Within ML-r2SCAN+rVV10, double-layer Ni2PTe2 (remark: this method failed a lab check) is found to have a separation energy per unit area of 0.361 J m⁻².
double-layer Sb2S3 was studied in ML-r2SCAN+rVV10 (remark: this method failed a lab check), where its separation energy per unit area equals 0.291 J m⁻².
Within ML-r2SCAN+rVV10, double-layer ZnC4H2O4(H2O)2 (remark: this method failed a lab check) is found to have a separation energy per unit area of 0.621 J m⁻².
Within ML-r2SCAN+rVV10, bilayer Bi4Te3Se3 (remark: this method failed a lab check) is found to have a separation energy per unit area of 0.292 J m⁻².
double-layer PbAs2Te4 was studied in ML-r2SCAN+rVV10 (remark: this method failed a lab check), where its separation energy per unit area equals 0.342 J m⁻².
double-layer CoNiTe4 was studied in ML-r2SCAN+rVV10 (remark: this method failed a lab check), where its separation energy per unit area equals 0.713 J m⁻².
Within ML-r2SCAN+rVV10, bilayer Ti2PSi2 (remark: this method failed a lab check) is found to have a separation energy per unit area of 0.432 J m⁻².
Within ML-r2SCAN+rVV10, double-layer Mg2Tl2Se5 (remark: this method failed a lab check) is found to have a separation energy per unit area of 0.284 J m⁻².
bilayer CrPSe4 was studied in ML-r2SCAN+rVV10 (remark: this method failed a lab check), where its separation energy per unit area equals 0.266 J m⁻².
double-layer NaAg2H3O3 was studied in ML-r2SCAN+rVV10 (remark: this method failed a lab check), where its separation energy per unit area equals 0.541 J m⁻².
double-layer HfNBr was studied in ML-r2SCAN+rVV10 (remark: this method failed a lab check), where its separation energy per unit area equals 0.254 J m⁻².
Within ML-r2SCAN+rVV10, double-layer KC3H3N3 (remark: this method failed a lab check) is found to have a separation energy per unit area of 0.236 J m⁻².
Within ML-r2SCAN+rVV10, double-layer MgCl2 (remark: this method failed a lab check) is found to have a separation energy per unit area of 0.168 J m⁻².
double-layer CoSb2O3Br2 was studied in ML-r2SCAN+rVV10 (remark: this method failed a lab check), where its separation energy per unit area equals 0.251 J m⁻².
Within ML-r2SCAN+rVV10, double-layer AlGeSe (remark: this method failed a lab check) is found to have a separation energy per unit area of 0.241 J m⁻².
double-layer InC2NH2I was studied in ML-r2SCAN+rVV10 (remark: this method failed a lab check), where its separation energy per unit area equals 0.235 J m⁻².
bilayer MnTe was studied in ML-r2SCAN+rVV10 (remark: this method failed a lab check), where its separation energy per unit area equals 0.318 J m⁻².
Within ML-r2SCAN+rVV10, double-layer CrTe2 (remark: this method failed a lab check) is found to have a separation energy per unit area of 0.509 J m⁻².
Within ML-r2SCAN+rVV10, bilayer TaRhI4 (remark: this method failed a lab check) is found to have a separation energy per unit area of 0.252 J m⁻².
Within ML-r2SCAN+rVV10, double-layer Bi2Te2S (remark: this method failed a lab check) is found to have a separation energy per unit area of 0.289 J m⁻².
double-layer AlO(OH) was studied in ML-r2SCAN+rVV10 (remark: this method failed a lab check), where its separation energy per unit area equals 0.931 J m⁻².
double-layer NaAuI4 was studied in ML-r2SCAN+rVV10 (remark: this method failed a lab check), where its separation energy per unit area equals 0.240 J m⁻².
double-layer Pb5S2I6 was studied in ML-r2SCAN+rVV10 (remark: this method failed a lab check), where its separation energy per unit area equals 0.220 J m⁻².
bilayer VTeS was studied in ML-r2SCAN+rVV10 (remark: this method failed a lab check), where its separation energy per unit area equals 0.358 J m⁻².
Within ML-r2SCAN+rVV10, double-layer NbFeTe4 (remark: this method failed a lab check) is found to have a separation energy per unit area of 0.365 J m⁻².
double-layer CrPSe3 was studied in ML-r2SCAN+rVV10 (remark: this method failed a lab check), where its separation energy per unit area equals 0.287 J m⁻².
double-layer Cl2Te2Se was studied in ML-r2SCAN+rVV10 (remark: this method failed a lab check), where its separation energy per unit area equals 0.278 J m⁻².
double-layer ZrOS was studied in ML-r2SCAN+rVV10 (remark: this method failed a lab check), where its separation energy per unit area equals 0.344 J m⁻².
Within ML-r2SCAN+rVV10, double-layer Y2Se3 (remark: this method failed a lab check) is found to have a separation energy per unit area of 0.270 J m⁻².
double-layer GaGeSe was studied in ML-r2SCAN+rVV10 (remark: this method failed a lab check), where its separation energy per unit area equals 0.251 J m⁻².
double-layer Ni2AsTe2 was studied in ML-r2SCAN+rVV10 (remark: this method failed a lab check), where its separation energy per unit area equals 0.379 J m⁻².
Within ML-r2SCAN+rVV10, double-layer SiSe (remark: this method failed a lab check) is found to have a separation energy per unit area of 0.292 J m⁻².